crystal, symmetry, method, 13 component of the elastic stiffness tensor in Voigt notation [GPa]
BiGa2BS6, C2/c, ML-r2SCAN, 19
BaSn2Xe5F22, Fmmm, ML-r2SCAN, 13
CsLa2Br7, Pnma, ML-r2SCAN+U, 13
YCuCdAs2, P3m1, ML-r2SCAN+rVV10, 45